Within ML-r²SCAN+rVV10, the Ag10Mg5Ge5Te12Se8 (001) surface (P2/m, #10) is found to have a surface energy of 0.37 J m⁻². Within ML-r²SCAN+rVV10, the (01-18) surface of Rh2CuAg (R-3m) is found to have a workfunction of 4.84 eV. Within ML-r2SCAN meta-GGA, Al2Sr3Ge6N8 (R-3, #148) is found to have a shear modulus of 58 GPa. Within ML-r2SCAN meta-GGA, a dilute Al dopant in Co (I4_1/amd, #141) is found to have a dissolution energy from the elemental solute of -0.86 eV. Within ML-r²SCAN+rVV10, RhRbS2 (R-3m, #166) is found to have a hole mass of 1.61 m_0. Within ML-r²SCAN with HSE06 band edges, a F dopant on a S site in CdAg2SiS4 (I-42m, #121) (in the growth regime where the defect forms most readily) (remark: further charges may be stable) is found to have a formation energy (EF = Eg/2) of 1.18 eV. Within ML-r2SCAN meta-GGA, the Sc2Cu2Te3Pd4 (101) surface (C2/m, #12) is found to have a workfunction of 4.33 eV. In3Rh2Y3 (Cmcm, #63) was studied in ML-r²SCAN+rVV10, where its bulk elastic modulus equals 89 GPa. the Ag(100)/1L-BiOI junction was studied in ML-r²SCAN+rVV10, where its unrelaxed work of adhesion equals 0.50 J m⁻². Within ML-r2SCAN meta-GGA, Pt4NiTaMg3Hf3 (I4_1/a, #88) is found to have a heat of formation of -0.80 eV/atom. The (001) surface of AuAlF8 (P-1) was studied in ML-r²SCAN+rVV10, where its ionization potential equals 9.93 eV. FeCr3P4 (R3m, #160) was studied in ML-r2SCAN meta-GGA, where its plasma frequency equals 1.93 eV. Within ML-r2SCAN meta-GGA, TiZr on amorphous ZrO2 (remark: a learned potential made the glass) is found to have an unrelaxed W_sep of 4.54 J m⁻². BeO(0001)A deposited on La2Si2O7(001) was studied in ML-r²SCAN+rVV10 with HSE06 band edges, where its valence band step from La2Si2O7 to BeO equals -0.67 eV. the Zn5O4F2 (010) surface (Pnnm, #58) (from the bulk band edges) was studied in ML-HSE06 hybrid DFT, where its ionization potential equals 7.37 eV. Within ML-r²SCAN+rVV10, the Sr3AsCl3 (211) surface (Pm-3m, #221) is found to have a surface energy of 0.66 J m⁻². Within ML-r2SCAN meta-GGA, a-Si0.5Al0.25Sr0.25Ox (remark: a learned potential made the glass) is found to have a per-atom formation energy of -3.11 eV/atom. Within ML-r²SCAN+U, the NiSc3O6 (1-10) surface (P-1, #2) is found to have an ionization potential of 6.27 eV. Within ML-r2SCAN meta-GGA, Ga9B2As3P8 (Cmc2_1, #36) is found to have an ε∞ (r2SCAN) of 10.2. Within ML-r²SCAN+rVV10, the Re(0001)/1L-α-In2Se3 (octahedral In down) junction is found to have an unrelaxed work of adhesion of 2.92 J m⁻². Ra2Na3F7 (P6_3/m, #176) was studied in ML-r2SCAN meta-GGA, where its high-frequency relative permittivity equals 2.21. the SiAlO5As (010) surface (P2_1/c, #14) (from the bulk band edges) was studied in ML-HSE06 hybrid DFT, where its ionization potential equals 8.39 eV. Within ML-r2SCAN meta-GGA, a-Al0.52Mg0.25Si0.23Ox (remark: a learned potential made the glass) is found to have an estimated gap with tail states of 4.10 eV. Sn2In5CdO12 (R3, #146) was studied in ML-r2SCAN meta-GGA, where its shear modulus equals 59 GPa. Within ML-r2SCAN meta-GGA, RhTaNbIr2 (I-4m2) is found to have an estimated bandgap of 0.00 eV. Cu2CdSnTe4(001) on a CaP(10-10) substrate was studied in ML-r²SCAN+rVV10 (remark: this method failed a lab check), where its work of separation W_sep equals 1.13 J m⁻². Pb(001) on top of Si3N4(10−10) (α-silicon nitride structure) was studied in ML-r²SCAN+rVV10 with HSE06 band edges, where its ΦBn equals 4.04 eV. InNiCr2 (P4/mmm, #123) was studied in ML-r2SCAN meta-GGA, where its plasma frequency equals 3.32 eV. Within ML-r2SCAN meta-GGA, PtCoZrGe2 (I-4m2, #119) is found to have a shear modulus of 58 GPa. a stack with a mixed oxide of silver (75%) and yttrium (25%) between amorphous SiO2 and amorphous HfO2 was studied in ML-r2SCAN meta-GGA (remark: a learned potential made the glass; this method failed a lab check; the HfO2 is largely crystalline), where its shift in threshold voltage equals -0.892 V. a-Si0.55Ti0.18B0.14La0.13Ox was studied in ML-r²SCAN+rVV10 (remark: a learned potential made the glass), where its Young's modulus E equals 63 GPa. Within ML-r2SCAN meta-GGA, a dilute Ir dopant in Pd is found to have a dissolution energy from the elemental solute of 0.46 eV.